crystal	space group	case	functional	remark	result
Li2AlO(BiO3)	P21/c	-	ML-r²SCAN	-	incompressibility 59 GPa
Ra3Ba13O16	Im-3m	-	ML-G0W0 with spin-orbit coupling	-	predicted band-gap energy 3.58 eV
ordered Ga0.25Al0.75P	P-43m	Ga-site Mn, in the growth that favours it most	ML-r2SCAN with HSE06 band edges	further charges may be stable	E_form (EF at midgap) 0.83 eV
barium calcium tungstate	C2/m	-	ML-r²SCAN	-	orientation-averaged linear expansion coefficient α(300 K) 9.6 10⁻⁶/K
Ca2MgN2	I4/mmm	(001) surface, from the bulk band edges	ML-HSE	-	ionization energy 2.47 eV
Ba3In2P4	C2/c	In-site Cr	ML-HSE	further charges may be stable	ε(0/1+) − Ev 0.31 eV
I4/mmm In(101) on Ia-3 Dy2O3(110)	-	-	ML-r2SCAN+rVV10 with HSE06 band edges	this method failed a lab check; 4f levels left out	n-SBH 1.69 eV
PbHfO3/SrHfO3 on YScO3(001)	-	-	an ML model of a dielectric-dependent hybrid + spin-orbit coupling	this method failed a lab check	valence band lineup (PbHfO3 measured from SrHfO3) 1.26 eV
film of cubic FeCo (110) on rhombohedral ZnTiO3 (0001)	-	-	ML-r2SCAN+rVV10 with HSE06 band edges	this method failed a lab check	n-SBH 1.42 eV
orthorhombic AlTaO4 (001)/orthorhombic Sn2S3 (001) interface	-	-	ML-r2SCAN+rVV10 with HSE06 band edges	-	valence band lineup (AlTaO4 measured from Sn2S3) -3.32 eV
BaAl2Bi3	Cmmm	-	ML-r2SCAN+rVV10	-	E_f -0.28 eV/atom
Ba4As2Te	Fd-3m	at 300 K	ML-r2SCAN+rVV10	-	monoisotopic lattice thermal conductivity 1.56 W/m-K